A fitted model's guesses for materials that may not exist (not first-principles results)

Task: estimate the ML-r²SCAN with HSE06 band edges result for Ca vacancy in CaGa6Se10 (C2) (in the growth that favours it most) (remark: further charges may be stable).
Answer: defect formation energy E^f for a mid-gap Fermi level 0.56 eV

Q: What does ML-r²SCAN with HSE06 band edges give for a silver interstitial in trigonal Cu2GaAlO4 (copper gallium aluminum oxide) (P-3m1) (growth conditions giving the lowest defect formation energy) (remark: further charges may be stable)?
A: The defect formation energy E^f for a mid-gap Fermi level is 3.90 eV.

Task: estimate the ML-r²SCAN+rVV10 with HSE06 band edges result for a vacancy on the sulfur sublattice in triclinic CuBiC2S6 (P-1) (growth conditions giving the lowest defect formation energy) (remark: further charges may be stable).
Answer: defect formation energy E^f for a mid-gap Fermi level 1.26 eV

Q: What does ML-r²SCAN with HSE06 band edges give for an antimony dopant on a tin site in tetragonal Mg2SnSiP4 (I-4) (growth conditions giving the lowest defect formation energy) (remark: further charges may be stable)?
A: The defect formation energy E^f for a mid-gap Fermi level is 0.98 eV.

Q: What does ML-r²SCAN with HSE06 band edges give for a gallium dopant on a titanium site in rhombohedral barium titanate (R3m) (growth conditions giving the lowest defect formation energy) (remark: further charges may be stable)?
A: The defect formation energy E^f for a mid-gap Fermi level is 0.11 eV.

Q: What does an ML model of the study of a defect (r²SCAN, against HSE06's band edges) give for an aluminum dopant on a tellurium site in monoclinic NaGaTeO5 (C2/c) (remark: further charges may be stable)?
A: The ΔH_f of the defect at E_F = E_VBM + E_g/2 in its most favorable growth limit is 4.16 eV.

Q: What does ML-r²SCAN+rVV10 with HSE06 band edges give for a hydrogen interstitial in orthorhombic Sc2TeSe2 (Immm) (growth conditions giving the lowest defect formation energy) (remark: further charges may be stable)?
A: The defect formation energy E^f for a mid-gap Fermi level is 1.49 eV.

Q: What does an ML model of the study of a defect (r²SCAN, against HSE06's band edges, with one trapped carrier's self-interaction removed) give for a hydrogen interstitial in orthorhombic lead metaniobate (Pnma) (remark: further charges may be stable)?
A: The ΔH_f of the defect at E_F = E_VBM + E_g/2 in its most favorable growth limit is -0.08 eV.